ML-r²SCAN predicts that a Ca3Mn/a-HfO2 stack (remark: a learned potential made the glass) has an unrelaxed W_sep of 2.89 J/m².

ML-r²SCAN predicts that OsZr on amorphous Al2O3 with 2 O/nm² between them (remark: a learned potential made the glass) has an unrelaxed W_sep of 3.28 J/m².

ML-r²SCAN predicts that an Y3Ga/a-Al2O3 stack (remark: a learned potential made the glass) has an unrelaxed W_sep of 3.64 J/m².

ML-r²SCAN gives Mn3Sr on amorphous HfO2 with 7 O/nm² between them (remark: a learned potential made the glass) an unrelaxed W_sep of 2.73 J/m².